Values estimated by a neural network for known or invented materials (not calculations).

With ML-r2SCAN meta-GGA, we obtain for amorphous Zn45Se33Ga22 oxide (remark: a learned potential made the glass) a static dielectric constant of 10.7.
Calculations on amorphous ZrWTe (atomic ratio Zr:W:Te = 58:16:26) with ML-r²SCAN+rVV10 (remark: a learned potential made the glass) yield a Young's modulus of 80 GPa.
Calculations on fcc aluminum(100) deposited on monoclinic lanthanum disilicate (011) with ML-r²SCAN+rVV10 with HSE06 band edges (remark: this method failed a lab check) yield an electron barrier of 3.49 eV.
Calculations on CsSc(SeO3)2 (No. 173) with ML-r²SCAN+rVV10 yield a mean electron mass of 2.33 electron masses.